Surrogate-model predictions

compound & space group & case & functional & remark & result \\
\hline
AlN & - & carbon dopant on an aluminum site paired with a rhenium dopant on an aluminum site & ML-estimated HSE06 & shallow levels aren't counted & (+/0) charge transition level above the VBM 3.46 eV \\
Si2N2O & Cmc21 & vacancy of N next to interstitial Li & ML-estimated HSE06 & shallow levels aren't counted & (−/2−) charge transition level above the VBM 5.98 eV \\
θ-Al2O3 & C2/m & C on Al's site next to Ta on Al's site & surrogate HSE06 & shallow levels aren't counted & (2−/3−) charge transition level above the VBM 6.33 eV \\
diamond (C) & - & substitutional magnesium dopant paired with nickel at an interstitial site & estimated HSE06 & shallow levels aren't counted & (2+/+) charge transition level above the VBM 0.18 eV \\
GaInO4Zn & P2/m & beryllium dopant on a gallium site paired with a scandium dopant on an indium site, an ordered alloy & ML-predicted HSE06 & shallow levels aren't counted & (+/0) charge transition level above the VBM 0.3 eV \\
4H-CSi & - & phosphorus dopant on a carbon site paired with nickel at an interstitial site & ML-estimated HSE06 & shallow levels aren't counted & (2+/+) charge transition level above the VBM 0.53 eV \\
o-HfO2 & Pca21 & beryllium dopant on a hafnium site paired with a strontium dopant on a hafnium site & surrogate HSE06 & shallow levels aren't counted & (2−/4−) charge transition level above the VBM 2.23 eV \\
ordered Hf0.5Zr0.5O2 & Pc & fluorine dopant on an oxygen site paired with an indium dopant on a hafnium site, an ordered alloy & ML-estimated HSE06 & shallow levels aren't counted & (0/2−) charge transition level above the VBM 5.16 eV \\
h-BN & P63/mmc & silver dopant on a boron site paired with a vacant boron site & ML-HSE06 & shallow levels aren't counted & (+/0) charge transition level above the VBM 0.85 eV \\
hexagonal La2O3 & P-3m1 & yttrium dopant on a lanthanum site paired with chromium at an interstitial site & ML-predicted HSE06 & shallow levels aren't counted & (+/0) charge transition level above the VBM 3.72 eV \\
bixbyite In2O3 & Ia-3 & Be on In's site next to Se on O's site & estimated HSE06 & shallow levels aren't counted & (5+/3+) charge transition level above the VBM 1.1 eV \\
2H-WS2 & P63/mmc & Nb on W's site next to interstitial Ni & estimated HSE06 & shallow levels aren't counted & (0/−) charge transition level above the VBM 1.17 eV \\
baddeleyite (O2Zr) & - & indium dopant on a zirconium site paired with a strontium dopant on a zirconium site & ML-predicted HSE06 & shallow levels aren't counted & (0/−) charge transition level above the VBM 0.74 eV \\
ZrSiO4 & I41/amd & W on Si's site next to interstitial Ni & estimated HSE06 & shallow levels aren't counted & (−/2−) charge transition level above the VBM 5.87 eV \\
Ge & - & substitutional bismuth dopant paired with carbon at an interstitial site & ML-HSE06 & shallow levels aren't counted & (0/−) charge transition level above the VBM 0.63 eV \\
Cu2O & Pn-3m & scandium dopant on a copper site paired with a tantalum dopant on a copper site & surrogate HSE06 & shallow levels aren't counted & (2+/+) charge transition level above the VBM 1.26 eV \\
β-Ga2O3 & C2/m & Te on O's site next to interstitial O & estimated HSE06 & shallow levels aren't counted & (0/2−) charge transition level above the VBM 3.24 eV \\
beta-N4Si3 & - & calcium dopant on a silicon site paired with a rhenium dopant on a silicon site & estimated HSE06 & shallow levels aren't counted & (+/0) charge transition level above the VBM 0.88 eV \\
MgO & - & sodium dopant on a magnesium site paired with a sulfur dopant on an oxygen site & ML-HSE06 & shallow levels aren't counted & (5+/3+) charge transition level above the VBM 0.01 eV \\
Si & - & carbon at an interstitial site paired with nickel at an interstitial site & ML-HSE06 & shallow levels aren't counted & (+/0) charge transition level above the VBM 0.18 eV \\
2H-MoS2 & P63/mmc & Zn on Mo's site next to interstitial H & ML-predicted HSE06 & shallow levels aren't counted & (−/2−) charge transition level above the VBM 1.07 eV \\
CaF2 & Fm-3m & Na on Ca's site next to interstitial N & ML-HSE06 & shallow levels aren't counted & (−/2−) charge transition level above the VBM 5.07 eV \\
rutile O2Sn & - & barium dopant on a tin site paired with a fluorine dopant on an oxygen site & estimated HSE06 & shallow levels aren't counted & (+/0) charge transition level above the VBM 0.76 eV \\
cubic O3Y2 & - & gallium dopant on an yttrium site paired with a vacant oxygen site & estimated HSE06 & shallow levels aren't counted & (+/0) charge transition level above the VBM 3.82 eV \\